# Values estimated by a neural network for possibly hypothetical materials

CsCd₂Br₅ (#11) by ML-r2SCAN+rVV10 -> average electron effective mass 0.38 m_e
TlFeTeO6 (P-31c) by ML-r2SCAN+U -> average electron effective mass 0.30 m_e
Rb₂NaTlCl₆ (#14) by ML-r2SCAN+rVV10 -> average electron effective mass 0.94 m_e
NaHf3Mg2Al7Te4Se15 (P-1) by ML-r2SCAN+rVV10 -> average electron effective mass 0.81 m_e